Properties predicted by machine learning for materials that may not exist (not first-principles results):

GaAl₄Sb₅ (space group Imm2), substitutional Te on the Sb site by ML-HSE06 (remark: further charges may be stable) -> (1+/0) defect level above the top of the valence band 1.49 eV
La₄GaN₅ (space group Cmc2₁), N monovacancy by ML-r2SCAN with HSE06 band edges (remark: further charges may be stable) -> (1+/0) defect level above the top of the valence band 1.70 eV
SiS₂ (space group P2₁/c), Si antisite on the S site by ML-r2SCAN+rVV10 with HSE06 band edges (remark: further charges may be stable) -> (1+/0) defect level above the top of the valence band 1.33 eV
MgZrN₂ (space group R-3m), Co interstitial by ML-r2SCAN with HSE06 band edges (remark: further charges may be stable) -> (1+/0) defect level above the top of the valence band 1.92 eV
CdZn₂O₃ (space group Immm), substitutional Cl on the O site by ML-HSE06 (remark: further charges may be stable) -> (1+/0) defect level above the top of the valence band 1.68 eV
GeSe (space group Pnma), substitutional N on the Ge site by ML-r2SCAN+rVV10 with HSE06 band edges (remark: further charges may be stable) -> (1+/0) defect level above the top of the valence band 0.28 eV
RbBS₃ (space group P2₁/c), substitutional Pd on the S site by ML-r2SCAN with HSE06 band edges (remark: further charges may be stable) -> (1+/0) defect level above the top of the valence band 0.64 eV
Sm₂O₂S (space group P-3m1), S monovacancy by ML-DD-RSH-CAM (remark: further charges may be stable; 4f levels left out) -> (1+/0) defect level above the top of the valence band 3.47 eV
Cs₂NaNbSe₄ (space group Fddd), Na antisite on the Nb site by ML-r2SCAN+rVV10 with HSE06 band edges (remark: further charges may be stable) -> (1+/0) defect level above the top of the valence band 0.78 eV
Li₂Ti₄O₉ (space group C2/m), substitutional Si on the Ti site by ML-r2SCAN with HSE06 band edges (remark: further charges may be stable) -> (1+/0) defect level above the top of the valence band 1.28 eV
Te₂SO₇ (space group Pmn2₁), substitutional Nb on the Te site by ML-DD-RSH-CAM (remark: further charges may be stable) -> (1+/0) defect level above the top of the valence band 3.58 eV
SrO₂ (space group Pnma), substitutional F on the O site by ML-r2SCAN with HSE06 band edges (remark: further charges may be stable) -> (1+/0) defect level above the top of the valence band 0.81 eV
CuCo₂O₄ (space group Pnma), Co self-interstitial by ML-r2SCAN with HSE06 band edges (remark: further charges may be stable) -> (1+/0) defect level above the top of the valence band 2.10 eV
Ag₂InGaSe₄ (space group I-4), substitutional Sn on the In site by ML-HSE06 (remark: further charges may be stable) -> (1+/0) defect level above the top of the valence band 1.18 eV
MnP₄ (space group P-1), substitutional O on the P site by ML-r2SCAN with HSE06 band edges (remark: further charges may be stable) -> (1+/0) defect level above the top of the valence band 0.60 eV
Cd₂SeS (space group P3m1), H interstitial by ML-HSE06 (remark: further charges may be stable) -> (1+/0) defect level above the top of the valence band 1.71 eV